Estimated by a model fitted to DFT

C2/m TiO(001) on P63/mcm Zr5Si3(10-11) | ML-estimated r2SCAN+rVV10 | work of separation W_sep: 3.14 J/m^2
Fm-3m ZrN(100) on P63/mmc RhTe(10-10) | ML-estimated r2SCAN+rVV10 | work of separation W_sep: 1.38 J/m^2
Pm-3m TiRe(100) on I-4 Zr3Te(100) | ML-estimated r2SCAN+rVV10 | work of separation W_sep: 4.39 J/m^2
P42/mnm TiO2(100) grown on R-3 CaMgC2O6(10-14) | ML-estimated r2SCAN+rVV10 | work of separation W_sep: 0.81 J/m^2